Rough figures, taken from calculations and perturbed at random

[approximate r2SCAN] InGaAs2, interstitially diffusing Hf carrying total charge +2, ordered zinc-blende: long-range migration barrier (within the (0 0 1) plane) = 1.42 eV
[approximate HSE06] bixbyite Sc2O3, Zr on the Sc sublattice and Mg on the Sc sublattice on neighbouring sites: energy gain upon Mg_Sc(-1) + Zr_Sc(+1) → Mg_Sc–Zr_Sc(0) = 0.8 eV